Surrogate-model predictions for known or invented materials (not first-principles results)

We ran ML-r2SCAN meta-GGA on SrIn₆B₂O₁₄ [No. 1] (at a temperature of 300 K) and found that its monoisotopic lattice thermal conductivity is 2.26 W/m-K. We ran ML-r2SCAN+U on AgAlO₂F₂ [No. 11] (at a temperature of 300 K) and found that its monoisotopic lattice thermal conductivity is 12.7 W/m-K. When Sr7Mn6O18(O2) [Amm2] is calculated with ML-r2SCAN+rVV10, the direction-averaged phonon thermal conductivity of the isotopically pure crystal at 300 K from the Boltzmann transport equation with r2SCAN is 2.57 W/m-K. When Hf(PO₄)F [No. 15] (at a temperature of 300 K) is calculated with ML-r2SCAN meta-GGA, the monoisotopic lattice thermal conductivity is 4.7 W/m-K. We ran ML-r2SCAN meta-GGA on AgBi₂TaO₆ [No. 14] (at a temperature of 300 K) and found that its monoisotopic lattice thermal conductivity is 1.33 W/m-K. When BeScF5 [C2/c] (temperature: 300) is calculated with ML-r2SCAN meta-GGA, the direction-averaged phonon thermal conductivity of the isotopically pure crystal at 300 K from the Boltzmann transport equation with r2SCAN is 3.5 W/m-K. When ZnInHfN₃ [No. 160] (temperature: 300) is calculated with ML-r2SCAN meta-GGA, the direction-averaged phonon thermal conductivity of the isotopically pure crystal at 300 K from the Boltzmann transport equation with r2SCAN is 12.5 W/m-K. We ran ML-r2SCAN+rVV10 on GaAsSe [No. 55] (at a temperature of 300 K) and found that its monoisotopic lattice thermal conductivity is 8.2 W/m-K. When Ho₃CuSiS₇ [No. 173] (at a temperature of 300 K) is calculated with ML-r2SCAN meta-GGA, the monoisotopic lattice thermal conductivity is 2.07 W/m-K. When ThHfO₄ [No. 65] is calculated with ML-r2SCAN meta-GGA, the direction-averaged phonon thermal conductivity of the isotopically pure crystal at 300 K from the Boltzmann transport equation with r2SCAN is 13.5 W/m-K. When U2Pa4Ag10Ge4O27 [P21/c] (temperature: 300) is calculated with ML-r2SCAN meta-GGA, the direction-averaged phonon thermal conductivity of the isotopically pure crystal at 300 K from the Boltzmann transport equation with r2SCAN is 1.03 W/m-K. We ran ML-r2SCAN meta-GGA on CaZn₂O₃ [No. 36] and found that its direction-averaged phonon thermal conductivity of the isotopically pure crystal at 300 K from the Boltzmann transport equation with r2SCAN is 9.3 W/m-K. When Ti3Si3GeRuO16 [P4mm] (at 300 K) is calculated with ML-r2SCAN meta-GGA, the monoisotopic lattice thermal conductivity is 15.8 W/m-K. When Sr4GeTe4Se3 [P-1] (at 300 K) is calculated with ML-r2SCAN meta-GGA, the monoisotopic lattice thermal conductivity is 0.70 W/m-K. When Na2TaPN4 [I-4] (temperature: 300) is calculated with ML-r2SCAN meta-GGA, the direction-averaged phonon thermal conductivity of the isotopically pure crystal at 300 K from the Boltzmann transport equation with r2SCAN is 7.0 W/m-K. When Mg2Sn [Fm-3m] (temperature: 300) is calculated with ML-r2SCAN+rVV10, the direction-averaged phonon thermal conductivity of the isotopically pure crystal at 300 K from the Boltzmann transport equation with r2SCAN is 9.3 W/m-K.